Approximate values: calculated results with some random noise added.

Using approximate DFT (r2SCAN), we find that the 3D migration barrier for H hopping between interstitial positions in corundum Al2O3 (singly negative) is about 1.4 eV.
Result for an interfacial Al_Ge or Al_Si defect in the Si0.5Ge0.5/Si(110) heterostructure (at a coverage of 1.19 × 10¹⁴ atoms cm⁻²) (remark: the alloy is an ordered stand-in), approximate DFT (r2SCAN) level, interfacial segregation energy relative to bulk Si0.5Ge0.5: about 0.01 eV.
Question: For the Si–Mg complex (SiC–MgC) in cubic diamond (C), what is the association energy (Fermi energy at the conduction band edge, positive = bound) in approximate hybrid DFT (HSE06)? Answer: about -1.25 eV.
Result for the Sc-on-Ga or Sc-on-In substitutional defect at the interface of In0.5Ga0.5As on (001) InP (at a coverage of 1.43 × 10¹⁴ atoms cm⁻²), approximate DFT (r2SCAN) level, energy at the In site in bulk In0.5Ga0.5As relative to the main interface site: 0.25 eV.
The short answer is that the approximate DFT (r2SCAN) three-dimensional diffusion barrier (upper limit) for Ni migration by the interstitial mechanism in GeO2 (P42/mnm, rutile, charge +2, unpaired electrons: 2) (remark: By the program's test, r2SCAN's top is a crossing of two electronic states, and not a smooth saddle) is about 2.43 eV.
Modelling W in Ti at 650 K with approximate DFT (r2SCAN), one finds that the Gibbs energy of GB segregation is about -0.32 eV.
Method: approximate hybrid DFT (HSE06); property: association energy (Mg_In^{-1} + N_P^{0} ⇌ (Mg_In-N_P)^{-1}, positive = bound); structure: the N–Mg complex (NP–MgIn) in zinc-blende InP; value: 0.13 eV.
The impurity energy at the interface relative to the Ge interior obtained with approximate hybrid DFT (HSE06) for Zn replacing Ge or Si at the interface between Ge and the Si(001) substrate (at a coverage of 1.69 × 10¹⁴ atoms cm⁻²) is about 0.07 eV.
Using approximate r2SCAN+rVV10 with HSE06 band edges, we find that the p-type Schottky barrier for orthorhombic indium vanadate (011) covered by hexagonal dysprosium (10-10) (remark: this method failed a lab check: a barrier's change between two metals on one substrate; 4f levels left out) is 4.5 eV.
The approximate hybrid DFT (HSE06) functional places the impurity energy at the interface relative to the Ge interior for the GaAs/Ge(001) heterojunction with Cl incorporated interstitially at the interface (at a coverage of 1.55 × 10¹⁴ atoms cm⁻²) (remark: another sort of site lies lower) at -0.2 eV.
If you need the CBM of PtTeS relative to TeO2 for a PtTeS/tellurium dioxide heterobilayer, approximate r2SCAN+rVV10 with HSE06 band edges gives about -2.8 eV.
The approximate DFT (r2SCAN) value of the Gibbs energy of GB segregation for Pt alloyed with La (T = 900 K) is about -1.50 eV.
Note on Ru hopping between interstitial positions in zinc-blende BAs (net charge 0, unpaired electrons: 2): 3D migration barrier with approximate DFT (r2SCAN) is about 2.36 eV.
Q: What is the approximate DFT (r2SCAN) GB segregation energy E_seg per defect for a Σ19(116) grain boundary in Cu with C in hole 1 and S in hole 2 and C for its roomy atom and S for its tight atom? A: -0.8 eV.
For the unrelaxed interfacial cleavage energy for zirconium triselenide monolayer/ruthenium (11-20) (remark: the sheet didn't stay whole), the approximate r2SCAN+rVV10 value is about 2.96 J/m².
For the Si/amorphous Ti0.50Si0.50 interface (sample 7) with C in place of Si at site 4 of layer 2 (neighboring atoms: 1 Ti and 4 Si), the bulk-to-site segregation energy at the approximate r2SCAN (Ansatz, unrelaxed) level of theory is about 0.39 eV.
